Machine-learning estimates for materials that may not exist

## CuTb2B8O16 (space group P2_1/c, monoclinic), neutral vacancy on the B sublattice, B-rich
ML-r2SCAN meta-GGA results
formation energy: 9.28 eV

## Nb3Lu on amorphous SiO2
ML-r2SCAN meta-GGA results
remark: a learned potential made the glass; this method failed a lab check
effective gate work function φm,eff: 3.46 eV

## Sn3Co10Ti5Mg2 (space group Fm-3m, cubic)
ML-r2SCAN meta-GGA results
shear modulus μ: 98 GPa

## a-Al40.1Sr4O39.7N16.2
an ML model of a learned potential results
mass density: 3.17 g/cm³